Estimates for ideal, clean interfaces

formula & theory & remark & result \\
\hline
orthorhombic Cu2GeTe3(010) on tetragonal ZrO2(001) & ML-predicted r2SCAN+rVV10 & this method failed a lab check: work of separation & work of separation per unit area 0.32 J m-2 \\
Im-3m K(100) on P21/c NdS2(100) & ML-predicted r2SCAN+rVV10 & this method failed a lab check: work of separation & work of separation per unit area 0.67 J m-2 \\
hexagonal YCo5(0001) on rhombohedral MgPSe3(0001) & ML-predicted r2SCAN+rVV10 & this method failed a lab check: work of separation & work of separation per unit area 1.79 J m-2 \\
trigonal SrZn2P2(10-11) on orthorhombic AlGaN2(010) [wurtzite (10-10)] & ML-predicted r2SCAN+rVV10 & - & work of separation per unit area 1.14 J m-2 \\
cubic Al(100) on cubic YPt2(100) & ML-predicted r2SCAN+rVV10 & - & work of separation per unit area 3.5 J m-2 \\
hexagonal Pd2Si(11-21) on cubic CsBr(110) & ML-predicted r2SCAN+rVV10 & this method failed a lab check: work of separation & work of separation per unit area 0.49 J m-2 \\
Pmc21 ScAlN2(010) [wurtzite (10-10)] on P3121 GaPO4(10-12) & ML-predicted r2SCAN+rVV10 & - & work of separation per unit area 2.32 J m-2 \\
orthorhombic PtO2(010) on orthorhombic RuSb2(110) & ML-predicted r2SCAN+rVV10 & - & work of separation per unit area 2.73 J m-2 \\
cubic RbCaF3(100) on tetragonal AgGaSe2(101) & ML-predicted r2SCAN+rVV10 & - & work of separation per unit area 0.56 J m-2 \\
cubic BaSnO3(110) on orthorhombic Zn2SnO4(001) [spinel (100)] & ML-predicted r2SCAN+rVV10 & - & work of separation per unit area 1.73 J m-2 \\
cubic NiSi2(110) on tetragonal Gd2BiO2(103) & ML-predicted r2SCAN+rVV10 & - & work of separation per unit area 1.28 J m-2 \\
monoclinic TaSe3(001) on orthorhombic Al2TiO5(010) & ML-predicted r2SCAN+rVV10 & this method failed a lab check: work of separation & work of separation per unit area 0.58 J m-2 \\
V(110) deposited on Hf-terminated SrHfO3(010) & ML-predicted r2SCAN+rVV10 & this method failed a lab check: a work of adhesion's change between two substrates & interface separation energy 2.02 J m-2 \\
orthorhombic Cu2GeTe3(101) on cubic Rb2TeCl6(111) & ML-predicted r2SCAN+rVV10 & this method failed a lab check: work of separation & work of separation per unit area 0.31 J m-2 \\
cubic SrHg(100) on cubic K2O(111) & ML-predicted r2SCAN+rVV10 & this method failed a lab check: work of separation & work of separation per unit area 0.51 J m-2 \\
Pm-3m Sc3InN(110) on Fm-3m ZrO2(110) & ML-predicted r2SCAN+rVV10 & this method failed a lab check: work of separation & work of separation per unit area 2.63 J m-2 \\
P6/mmm BaAg5(10-10) on I4/mcm Co2B(110) & ML-predicted r2SCAN+rVV10 & - & work of separation per unit area 2.7 J m-2 \\
P-6m2 NbN(10-10) on Pnma Sb2S3(100) & ML-predicted r2SCAN+rVV10 & this method failed a lab check: work of separation & work of separation per unit area 0.37 J m-2 \\
Os(0001) on MoSi2(110) (molybdenum disilicide structure) & ML-predicted r2SCAN+rVV10 & this method has passed no lab check, and failed one on pairs that react & interface separation energy 4.76 J m-2 \\
hexagonal Pd2Ge(10-10) on orthorhombic LaAsTe(101) & ML-predicted r2SCAN+rVV10 & this method failed a lab check: work of separation & work of separation per unit area 1.32 J m-2 \\
Ir(001) deposited on WO2(100) & ML-predicted r2SCAN+rVV10 & this method has passed no lab check, and failed one on pairs that react & interface separation energy 2.47 J m-2 \\
AgMg(110) deposited on ZrSi(111) & ML-predicted r2SCAN+rVV10 & this method has passed no lab check, and failed one on pairs that react & interface separation energy 2.08 J m-2 \\
monoclinic Pt3Si(11-1) on hexagonal LiPd(10-11) & ML-predicted r2SCAN+rVV10 & - & work of separation per unit area 3.03 J m-2 \\
cubic Fe4N(111) on hexagonal MoTe2(0001) & ML-predicted r2SCAN+rVV10 & this method failed a lab check: work of separation & work of separation per unit area 1.35 J m-2 \\